Task: estimate the ML-r2SCAN result for CoMgSn intermetallic (I4/mmm).
Answer: predicted band gap 0.00 eV

Task: estimate the ML-r2SCAN result for Mg4Au2Ge (magnesium gold germanide) (R-3m).
Answer: predicted band gap 0.00 eV